NaSnP (R3m) by ML-HSE06 => predicted band gap Eg 1.18 eV
calcium molybdenum oxide (#7) by ML-r2SCAN => high-frequency dielectric constant ε∞ (r2SCAN) 3.69